Properties predicted by machine learning for known or invented materials (not simulated directly):

rhombohedral Rb3SbSe4 (R3c, #161); ML-HSEsol; εs: 7.3
BaCuNbS4 (I-4); ML-DFT (r2SCAN); εs: 10.8
ZrSn3Sb4Pb3O17 (C2); ML-DFT (r2SCAN); εs: 33.7
triclinic WMoO6 (P-1, #2); ML-r²SCAN+U; εs: 61.0
BaMnO3 (P-6m2); ML-hybrid DFT (HSE06); εs: 20.5
rhombohedral FrNbO3 (R3c, #161); ML-DFT (r2SCAN); εs: 27.7
rhombohedral Li2ZrTeO6 (R3, #146); ML-hybrid DFT (HSE06); εs: 18.6
K3Ca3TlIn2Cl18 (P-31c); ML-r²SCAN+rVV10 and HSE06; εs: 5.72